compound & space group & method & static relative permittivity \\
\hline
trigonal Cs2Nd3Tl5Sn2Te6S6 & P31m & ML-r2SCAN and r2SCAN+rVV10 & 16.4 \\
tetragonal Na6LaUTiO10 & P4/nmm & ML-r2SCAN & 13.3 \\
orthorhombic MnTi2O4 & Pnnm & ML-r2SCAN and HSE06 & 20.6 \\
rhombohedral Al5Sb3Se9 & R-3 & ML-r2SCAN and r2SCAN+rVV10 & 12.1 \\
triclinic Na3Y2Ti6InO18 & P-1 & ML-r2SCAN+U, with HSE06's ε∞ & 34.7 \\
monoclinic PbZn31O16Se16 & C2 & ML-r2SCAN and HSE06 & 11.7 \\
rhombohedral Mn5O8 & R-3m & ML-r2SCAN+U, with HSE06's ε∞ & 12.7 \\
orthorhombic Ra2GaSbS5 & Pnma & ML-r2SCAN and r2SCAN+rVV10 & 12.5 \\
NaLi3Sb4I4Cl12 & P21/c & ML-r2SCAN & 15.3 \\
triclinic Cs3Cu5O4 & P1 & ML-r2SCAN & 7.6 \\
triclinic C6H6N4O4 & P-1 & ML-r2SCAN & 4.53 \\
orthorhombic B2MnTi2O8 & Pmn21 & ML-r2SCAN+U, with HSE06's ε∞ & 18.3 \\
trigonal Sr3TeSe2 & P-3m1 & ML-r2SCAN and r2SCAN+rVV10 & 10.2 \\
tetragonal Rb5V3O10 & P41212 & ML-r2SCAN+U and HSE06 & 7.7 \\
triclinic CsNaSb2Se4 & P1 & ML-r2SCAN+rVV10 & 11.6 \\
orthorhombic SrMgPClO4 & Pbcm & ML-r2SCAN and HSE06 & 8.8 \\
hexagonal La3SbWO6S3 & P63/m & ML-r2SCAN and HSE06 & 26.2 \\
Ac2ScAgGeSe6 & P-6m2 & ML-r2SCAN and r2SCAN+rVV10 & 31.3 \\
rhombohedral La2CuVO6 & R-3 & ML-r2SCAN+U and HSE06 & 46.7 \\
orthorhombic bismuth scandate & Pnma & ML-r2SCAN & 54.6 \\
triclinic TlInAl4Se8 & P-1 & ML-r2SCAN & 17.7 \\
Na5Co3F14 & Cmme & ML-r2SCAN+U and HSE06 & 7.5 \\
cubic Zn26GeS27 & F-43m & ML-r2SCAN & 9.7 \\
MoZn2F8·2H2O & C2/c & ML-r2SCAN+U and HSE06 & 7.0 \\